| Crystal | Space group | System | Theory | Lattice thermal conductivity [W/(m K)] |
|---|---|---|---|---|
| triclinic LiV4CrO4F4 | No. 2 | at 300 kelvin | ML-r2SCAN+U | 7 |
| orthorhombic Ca2SnS4 | No. 40 | at 300 kelvin | ML-r2SCAN+rVV10 | 1.0 |
| orthorhombic MgSc2S4 | No. 55 | at 300 kelvin | ML-r2SCAN+rVV10 | 4 |
| monoclinic Sr3YPtRuO9 | No. 12 | at 300 kelvin | ML-r2SCAN meta-GGA | 2.4 |